Calculated results with some random noise added

Compound	Space group	Case	Functional	Remark	Result
diamond-cubic Ge	-	complex of a vacancy left by a missing Ge atom and the B-on-Ge substitution at nearest-neighbour separation	approximate HSE06	-	energy released by the reaction B_Ge(-1) + v_Ge(-1) → B_Ge–v_Ge(-2) -0.01 eV
beta-Ga2O3	C2/m	complex of an extra Li atom between lattice sites and Li on the Ga sublattice at nearest-neighbour separation	approximate HSE06	the host may rearrange around Li_Ga–Li_i(+2)	ε(+2/+1) referenced to the valence band edge 0.93 eV
HfZrO4	Pc	Ga substituting for Hf and Y occupying one Hf site on neighbouring sites, an ordered alloy	approximate HSE06	-	(-1/-2) level measured from the valence band maximum 1.12 eV
α-GaN	-	vacant Ga site beside Ca substituting for Ga	approximate HSE06	Ca_Ga–v_Ga(+1) can rearrange into a lower defect; the host may rearrange around Ca_Ga–v_Ga(+1); Ca_Ga–v_Ga can rearrange into a lower defect	pair binding energy at total charge +1 2.38 eV
SnO2	-	interstitial Si carrying total charge +4, rutile	approximate r2SCAN	In r2SCAN a form with the displaced host atom further from the guest, or the host further rearranged, lies up to 0.2 eV below the lowest compact form	migration barrier (along [0 0 1]) 1.02 eV
monoclinic ZrO2	P21/c	nearest-neighbour pair of a single F interstitial and substitutional La on the Zr site	approximate HSE06	La_Zr–F_i(+1) can rearrange into a lower defect; the host may rearrange around La_Zr–F_i(+1); a lower state of La_Zr–F_i(+1) may be missing; F_i(+1) can rearrange into a lower defect; F_i can rearrange into a lower defect	stabilization energy of the pair in La_Zr(0) + F_i(+1) → La_Zr–F_i(+1) 2.45 eV
HfSiO4	I41/amd	Ti on Hf's site next to a vacancy of Hf	approximate HSE06	the host may rearrange around Ti_Hf–v_Hf(+2); the host may rearrange around v_Hf(+2)	reaction energy gain for Ti_Hf(0) + v_Hf(+2) → Ti_Hf–v_Hf(+2) 0.94 eV
diamond cubic Si	-	Sb on Si's site next to Te on Si's site	approximate HSE06	-	binding energy for Sb_Si(+1) + Te_Si(+1) → Sb_Si–Te_Si(+2) -0.26 eV
rutile (TiO2)	-	Ga_Ti-V_O complex	approximate HSE06	sensitive to the host's soft mode	defect-pair binding energy for Ga_Ti(-1) + v_O(+2) → Ga_Ti–v_O(+1) 0.12 eV
MoS2	P63/mmc	Cr atom at an interstitial site in charge state +1, bulk 2H, unpaired electrons: 5	approximate r2SCAN	-	activation energy for migration (within the (0 0 1) plane) 0.74 eV
wurtzite ZnO	P63mc	In on Zn's site next to Si on Zn's site	approximate HSE06	-	binding energy (positive if they attract) (Fermi level at the valence band's top) -1.04 eV
quartz (SiO2)	P3221	Hf at a site normally held by Si next to the F_i defect	approximate HSE06	the host may rearrange around Hf_Si–F_i(0); Hf_Si–F_i can rearrange into a lower defect; F_i can rearrange into a lower defect	charge-conserving binding energy for Hf_Si(0) + F_i(0) → Hf_Si–F_i(0) 1.18 eV
wurtzite BeO	-	nearest-neighbour pair of an empty Be lattice site and a vacancy on the Be sublattice	approximate HSE06	v_Be–v_Be(-4) may not be converged; v_Be–v_Be can rearrange into a lower defect	binding energy (positive if they attract) (v_Be(-2) + v_Be(-2) → v_Be–v_Be(-4)) -1.85 eV
Mo	Im-3m	Zn on Mo moving with a neighbouring V_Mo, bcc	approximate r2SCAN	-	long-range migration barrier (in all three dimensions) 1.84 eV
InGaZnO4	P2/m	vanadium migration by the interstitial mechanism, ordered crystalline, charge +2, unpaired electrons: 3	approximate HSE06 hybrid DFT	In r2SCAN a form with the displaced host atom further from the guest, or the host further rearranged, lies up to 0.3 eV below the lowest compact form; At the lowest form or the saddle a carrier is only weakly bound, and spreads over much of the supercell	E_mig along [0 1 0] 1.06 eV
hexagonal GeO2	-	nearest-neighbour pair of Si occupying one Ge site and an interstitial H atom	approximate HSE06	the host may rearrange around Si_Ge–H_i(-1)	E_C − ε(+1/-1) 0.36 eV